Machine-learning estimates, not calculations

We ran ML-predicted HSE06 on the V_O-Co_i complex in rutile SnO2 and found that its binding energy for all-neutral constituents is 0.71 eV. When N on C's site next to interstitial Fe in 4H-SiC is calculated with ML-HSE06, the binding energy (positive if they attract) (N_C(+1) + Fe_i(0) → N_C–Fe_i(+1)) is 0.2 eV. We ran surrogate HSE06 on the Li_Ga substitutional defect as a nearest neighbour of one Be atom in place of a host In atom in In0.5Ga0.5As, with In and Ga in alternate (001) planes (the real alloy is mostly random) and found that its binding energy (positive if they attract) (between neutral defects) is 0.32 eV. We ran ML-estimated HSE06 on the Sc_Zn-Si_Zn pair in zinc-blende ZnS and found that its binding energy (positive if they attract) (Sc_Zn(0) + Si_Zn(0) → Sc_Zn–Si_Zn(0)) is 0.46 eV. When a nearest-neighbor pair of niobium on the gallium site and an arsenic atom occupying an oxygen site in monoclinic Ga2O3 is calculated with estimated HSE06, the binding energy of the -1 complex is 0.38 eV. When the Sn-on-Al substitution paired with substitutional As on the N site at nearest-neighbour distance in 2H-AlN is calculated with ML-estimated HSE06, the binding energy of the complex formed via As_N(+2) + Sn_Al(+1) → As_N–Sn_Al(+3) is -0.9 eV. When a H interstitial beside a Cl_Ge substitution in germanium is calculated with ML-estimated HSE06, the binding energy (positive if they attract) (Fermi level at the valence band's top) is 1.37 eV. We ran ML-HSE06 on the N_Se-Sn_W complex in bulk 2H-WSe2 and found that its pair binding energy at total charge -3 is -0.74 eV. When the C_N substitutional defect with Na on the B sublattice as its nearest neighbour in hexagonal BN is calculated with estimated HSE06, the binding energy of the complex formed via C_N(-1) + Na_B(-1) → C_N–Na_B(-2) is 0.1 eV. When Sn replacing a Hf atom next to an O atom at an interstitial site in polar orthorhombic HfO2 is calculated with estimated HSE06, the charge-conserving binding energy for Sn_Hf(-2) + O_i(-2) → Sn_Hf–O_i(-4) is 0.24 eV. We ran ML-estimated HSE06 on the S_O-Zn_Zr pair in monoclinic ZrO2 and found that its energy gain upon S_O(+4) + Zn_Zr(0) → S_O–Zn_Zr(+4) is 4.25 eV. When interstitial Na beside B replacing a Si atom in β-Si3N4 (P63/m) is calculated with ML-predicted HSE06, the binding energy (positive if they attract) (B_Si(0) + Na_i(+1) → B_Si–Na_i(+1)) is 0.5 eV. When Ga on the P sublattice adjacent to the C interstitial in zinc-blende InP is calculated with ML-HSE06, the binding energy in the neutral charge state is 1.62 eV. We ran ML-estimated HSE06 on C on Ga's site next to Ca on Ga's site in wurtzite GaN and found that its energy released by the reaction C_Ga(+1) + Ca_Ga(-1) → C_Ga–Ca_Ga(0) is 1.17 eV. We ran ML-predicted HSE06 on In occupying one Si site directly beside a single Mo atom replacing Si in diamond cubic Si (Fd-3m) and found that its binding energy with the Fermi level at the valence band's top is 1.25 eV. When B on Zn's site next to interstitial H in wurtzite ZnO is calculated with ML-estimated HSE06, the binding energy with the Fermi level at the conduction band's bottom is 0.08 eV. We ran ML-estimated HSE06 on oxygen on the scandium site paired with yttrium on the scandium site in cubic Sc2O3 (Ia-3) and found that its binding energy (positive if they attract) (Fermi level at the conduction band's bottom) is 0.66 eV. We ran ML-HSE06 on a complex of a hydrogen atom at an interstitial site and a hydrogen interstitial in periclase (MgO) and found that its binding energy (positive if they attract) (H_i(-1) + H_i(+1) → H_i–H_i(0)) is 2.08 eV. We ran surrogate HSE06 on Ca on Ga's site next to Sn on In's site in crystalline InGaZnO4, with Ga and Zn ordered in rows and found that its energy lowering upon pairing, Ca_Ga(0) + Sn_In(+1) → Ca_Ga–Sn_In(+1) is 0.11 eV. We ran estimated HSE06 on a complex of substitutional Ca on the Y sublattice and Ga on the O site in bixbyite Y2O3 and found that its Fermi-level-dependent binding energy at mid-gap is 1.21 eV. When the 1NN complex of Li occupying one Al site with Y occupying one Al site in alpha-Al2O3 is calculated with ML-predicted HSE06, the stabilization energy of the pair in Li_Al(-2) + Y_Al(0) → Li_Al–Y_Al(-2) is 0.24 eV. When a single Fe interstitial directly beside one Mn atom in place of a host La atom in hexagonal La2O3 (P-3m1) is calculated with ML-HSE06, the binding energy (positive if they attract) (between neutral defects) is 2.09 eV. When a nearest-neighbor pair of Zn in place of one Al atom and a Se_O substitution in rhombohedral LaAlO3 (R-3c) is calculated with ML-estimated HSE06, the binding energy in the neutral charge state is 1.14 eV. We ran estimated HSE06 on the first-neighbour pair formed by a single Ge atom replacing W and F substituting for S in 2H-WS2 and found that its binding energy of the -1 complex is 1.76 eV.